{"compound": "film of InSe(0001) (P6_3/mmc) on triclinic HfZrO4(110) [baddeleyite (110)]", "method": "ML-r2SCAN+rVV10", "remark": "this method failed a lab check", "separation work [J m-2]": 0.4}
{"compound": "film of tetragonal CuAu(101) on tetragonal BaTiO3(100)", "method": "ML-r2SCAN+rVV10", "remark": "this method failed a lab check", "separation work [J m-2]": 1.1}
{"compound": "film of pyrite-type PdSb2(100) on cubic ZnSe(110)", "method": "ML-r2SCAN+rVV10", "remark": "this method failed a lab check", "separation work [J m-2]": 0.4}
{"compound": "Pnma Ca2Sn(101) on I4/m CsAgO(100), fit 2", "method": "ML-r2SCAN+rVV10", "remark": "this method failed a lab check", "separation work [J m-2]": 1.2}
{"compound": "film of orthorhombic Ti6Ge5(010) on cubic GeSe(111)", "method": "ML-r2SCAN+rVV10", "remark": "this method failed a lab check", "separation work [J m-2]": 1.8}
{"compound": "film of rock-salt KF(100) on hexagonal MgTe(10-10)", "method": "ML-r2SCAN+rVV10", "remark": "this method failed a lab check", "separation work [J m-2]": 0.4}
{"compound": "film of cubic InP(110) on orthorhombic Ni2Ge(001)", "method": "ML-r2SCAN+rVV10", "remark": "this method failed a lab check", "separation work [J m-2]": 2.1}
{"compound": "film of orthorhombic YGe3(010) on cubic Si(110)", "method": "ML-r2SCAN+rVV10", "remark": "this method failed a lab check", "separation work [J m-2]": 2.5}